Values estimated by a neural network for materials that may not exist (not simulated directly):

ML-HSE06 on a learned potential's paths gives chlorine vacancy (V(Cl)) diffusion in tin chloride (SnCl2) (R-3m, rhombohedral) (ion charge: -1, path: the easiest) a migration barrier of 0.27 eV.
ML-r²SCAN predicts that the CuGe2As3 (010) surface (Imm2, orthorhombic) has a surface energy of 0.65 J/m2.
ML-r2SCAN+rVV10 predicts that P63/mmc Ti2InN(0001) on F-43m CdS(111)A, fit 3 (remark: this method failed a lab check) has a work of separation of 3.06 J/m².
ML-r²SCAN predicts that amorphous 69.5Ta2O5–30.5WO3 (mol%) (remark: a learned potential made the glass) has a static dielectric constant of 18.0.
an ML model of the study of adsorption in HSE06+D4 (starting from r2SCAN+rVV10's structures) gives the (201) surface of BaMg3Zr (P21/m) an adsorption energy of S by HSE06+D4 of -3.09 eV.
ML-r2SCAN with HSE06 band edges predicts that a Ni3Sb contact on β-Ga2O3(001) (remark: this method failed a lab check) has an electron barrier of 0.98 eV.
ML-r²SCAN predicts that La2Co5Rh3 intermetallic (I4/mmm, tetragonal) has a plasma frequency of 2.79 eV.
ML-r²SCAN predicts that GaBP2 (I-42d, tetragonal) has a static dielectric constant of 11.0.
ML-HSE06+SOC predicts that the Ge–Ga0.5In0.5Sb heterointerface, pseudomorphic on In0.125Ga0.875As(001) (remark: this method failed a lab check) has a hole barrier from the first layer into the second of -0.62 eV.
ML-r2SCAN+rVV10 and HSE06 predicts that Rb3Ca2Np3SnS9 (Cmcm, orthorhombic) has a static dielectric constant of 14.8.
ML-r²SCAN predicts that Ca2Sn3O8 (C2/m) has a bulk modulus of 121 GPa.
ML-r²SCAN predicts that CuMgPS (Pca21, orthorhombic) has a shear modulus of 35.2 GPa.
ML-r²SCAN gives a largely disordered Be3Pt electrode on amorphous ZrO2, with 7 O/nm² at the interface (remark: a learned potential made the glass) a unrelaxed work of separation of 3.95 J/m².
ML-r2SCAN+rVV10 predicts that Hf2Ge(112)/MoGe2(100), coincidence cell 3 (remark: this method failed a lab check) has a work of separation of 3.51 J/m².
ML-r²SCAN gives FrGeAs (P63mc, hexagonal) a shear modulus of 20.4 GPa.
ML-r²SCAN gives amorphous Fe69B22Li9 (remark: a learned potential made the glass) a formation energy of 0.04 eV/atom.
ML-r2SCAN+rVV10 gives amorphous 78.8TeO2–21.2Ta2O5 (mol%) (remark: a learned potential made the glass) a Young's modulus of 60 GPa.
ML-r2SCAN+rVV10 with HSE06 band edges gives P63/mmc Zr(0001) on Pmn21 Te2SO7(110) (remark: this method failed a lab check) an electron barrier of 2.14 eV.
an ML model of the study of a defect (r2SCAN+rVV10, against HSE06's band edges) predicts that an iodine interstitial defect in Fe2Si4O11 (P-1, triclinic) (remark: further charges may be stable) has a defect's formation energy in mid-gap, under the growth that favours it of 2.90 eV.
ML-HSE06 predicts that the hafnium vacancy in ordered PbHf0.5Ti0.5S3 (R3m, rhombohedral) (remark: further charges may be stable) has a transition level above valence band (+1/0) of 0.29 eV.
ML-r2SCAN+rVV10 predicts that a (101)-oriented surface of lithium lanthanum telluride (LiLaTe2) (I41/amd, tetragonal) has an ionization energy of 5.12 eV.
an ML model of an optimally tuned hybrid with spin-orbit coupling gives C6H6BrN5 (P21, monoclinic) an estimated band gap of 5.27 eV.
ML-r²SCAN gives bromine in iridium at 700 K a free energy of segregation to grain boundaries of -1.77 eV.
ML-r2SCAN+rVV10 predicts that Rh(111) on top of WB(112) (remark: this method failed a lab check) has a work of separation of 4.86 J/m².